Calculated results with some random noise added

{"compound": "4H-SiC", "system": "complex of B substituting for C and Mg substituting for Si", "method": "approximate hybrid DFT (HSE06)", "remark": "B_C–Mg_Si(+3) can rearrange into a lower defect; B_C–Mg_Si can rearrange into a lower defect", "binding energy of the complex (isolated defects minus complex) for B_C¹⁺ + Mg_Si¹⁺ + h⁺ → (B_C-Mg_Si)³⁺ [eV]": 3.07}
{"compound": "cubic Y2O3", "space_group": "Ia-3", "system": "F on O's site next to a vacancy of Y", "method": "approximate hybrid DFT (HSE06)", "binding energy of the complex (isolated defects minus complex) for F_O¹⁺ + V_Y³⁻ → (F_O-V_Y)²⁻ [eV]": 1.34}
{"compound": "GaN", "system": "complex of O substituting for N and S substituting for N", "method": "approximate hybrid DFT (HSE06)", "binding energy of the complex (isolated defects minus complex) for O_N¹⁺ + S_N¹⁺ → (O_N-S_N)²⁺ [eV]": -0.53}
{"compound": "GaAs", "system": "complex of Mg substituting for Ga and Si substituting for As", "method": "approximate hybrid DFT (HSE06)", "binding energy of the complex (isolated defects minus complex) for Mg_Ga¹⁻ + Si_As¹⁻ + h⁺ → (Mg_Ga-Si_As)¹⁻ [eV]": -0.05}
{"compound": "monoclinic ZrO2", "space_group": "P21/c, No. 14", "system": "complex of F at an interstitial site and F at an interstitial site", "method": "approximate hybrid DFT (HSE06)", "remark": "the host may rearrange around F_i–F_i(0); the host may rearrange around F_i(0); F_i can rearrange into a lower defect", "binding energy of the complex (isolated defects minus complex) for F_i⁰ + F_i⁰ → (F_i-F_i)⁰ [eV]": 1.04}
{"compound": "beta-Ga2O3", "space_group": "C2/m", "system": "Be on Ga's site next to a vacancy of Ga", "method": "approximate hybrid DFT (HSE06)", "remark": "Be_Ga–v_Ga can rearrange into a lower defect", "(2-/3-) charge transition level below the CBM [eV]": 1.33}
{"compound": "hexagonal La2O3", "space_group": "P-3m1, No. 164", "system": "complex of Si substituting for La and Sr substituting for La", "method": "approximate hybrid DFT (HSE06)", "binding energy of the complex (isolated defects minus complex) for Si_La¹⁺ + Sr_La¹⁻ → (Si_La-Sr_La)⁰ [eV]": 0.47}
{"compound": "monoclinic HfO2", "system": "Cu at an interstitial site", "method": "approximate hybrid DFT (HSE06)", "(1+/1-) charge transition level above the VBM [eV]": 4.97}
{"compound": "alpha-Al2O3", "space_group": "R-3c", "system": "Zn on Al's site next to a vacancy of Al", "method": "approximate hybrid DFT (HSE06)", "remark": "Zn_Al–v_Al(+2) can rearrange into a lower defect; Zn_Al–v_Al can rearrange into a lower defect; v_Al(+2) can rearrange into a lower defect; the host may rearrange around v_Al(+2); v_Al can rearrange into a lower defect", "binding energy of the complex (isolated defects minus complex) for Zn_Al⁰ + V_Al²⁺ → (Zn_Al-V_Al)²⁺ [eV]": -0.1}
{"compound": "bulk 2H-WS2", "space_group": "P63/mmc, No. 194", "system": "Sn diffusing interstitially, q=+2", "method": "approximate DFT (r2SCAN)", "remark": "r2SCAN's barrier changed by -0.31 eV from the smaller supercell to the larger, so it may not be converged in the cell's size", "Em in the (0 0 1) plane [eV]": 1.2}
{"compound": "hexagonal BN", "space_group": "P63/mmc, No. 194", "system": "Ga diffusing interstitially, q=+1", "method": "approximate DFT (r2SCAN)", "Em in the (0 0 1) plane [eV]": 0.17}
{"compound": "ZnSe", "space_group": "F-43m", "system": "Cl migration by the vacancy mechanism, zinc-blende, on Se's site, paired with a vacancy of Se, charge +1", "method": "approximate DFT (r2SCAN)", "3D migration energy barrier Em [eV]": 2.57}
{"compound": "wurtzite AlN", "space_group": "P63mc", "system": "B on Al's site next to interstitial N", "method": "approximate hybrid DFT (HSE06)", "(1+/0) charge transition level above the VBM [eV]": 1.54}
{"compound": "hcp Ti", "space_group": "P63/mmc, No. 194", "system": "diffusion of Ti-site Si via Ti vacancies", "method": "approximate DFT (r2SCAN)", "Em in the (0 0 1) plane [eV]": 1.12}
{"compound": "monoclinic ordered Hf0.5Zr0.5O2", "space_group": "Pc, No. 7", "system": "complex of N substituting for O and Y substituting for Zr, ordered alloy structure", "method": "approximate hybrid DFT (HSE06)", "(3+/2+) charge transition level above the VBM [eV]": 1.61}
{"compound": "alpha-quartz SiO2", "system": "complex of C substituting for Si and Hf substituting for Si", "method": "approximate hybrid DFT (HSE06)", "remark": "C_Si–Hf_Si can rearrange into a lower defect", "(1+/0) charge transition level above the VBM [eV]": 0.91}
{"compound": "2H-MoS2", "system": "complex of Nb substituting for Mo and a vacancy on the S sublattice", "method": "approximate hybrid DFT (HSE06)", "binding energy of the complex (isolated defects minus complex) for Nb_Mo¹⁻ + V_S⁰ + h⁺ → (Nb_Mo-V_S)⁰ [eV]": 0.25}
{"compound": "monoclinic InGaZnO4", "space_group": "P2/m, No. 10", "system": "complex of Al substituting for Ga and F at an interstitial site, ordered alloy structure", "method": "approximate hybrid DFT (HSE06)", "remark": "Al_Ga–F_i can rearrange into a lower defect; F_i can rearrange into a lower defect", "binding energy of the complex (isolated defects minus complex) for neutral defects [eV]": 0.28}
{"compound": "InP", "system": "complex of Be substituting for In and C substituting for P", "method": "approximate hybrid DFT (HSE06)", "binding energy of the complex (isolated defects minus complex) for neutral defects [eV]": -0.24}
{"compound": "CaF2", "space_group": "Fm-3m", "system": "Y on Ca's site next to a vacancy of F", "method": "approximate hybrid DFT (HSE06)", "binding energy of the complex (isolated defects minus complex) for Y_Ca¹⁺ + V_F⁰ → (Y_Ca-V_F)¹⁺ [eV]": 0.18}
{"compound": "Si", "system": "complex of substitutional P and O at an interstitial site", "method": "approximate hybrid DFT (HSE06)", "binding energy of the complex (isolated defects minus complex) for neutral defects [eV]": 0.51}
{"compound": "Ge", "system": "complex of substitutional Sn and substitutional Sn", "method": "approximate hybrid DFT (HSE06)", "binding energy of the complex (isolated defects minus complex) for EF at the CBM [eV]": -0.13}
{"compound": "bixbyite In2O3", "space_group": "Ia-3", "system": "Ge on In's site next to Si on In's site", "method": "approximate hybrid DFT (HSE06)", "binding energy of the complex (isolated defects minus complex) for EF at midgap [eV]": -0.25}
{"compound": "ZnO", "system": "complex of Al substituting for Zn and Sn substituting for Zn", "method": "approximate hybrid DFT (HSE06)", "binding energy of the complex (isolated defects minus complex) for EF at the CBM [eV]": 0.32}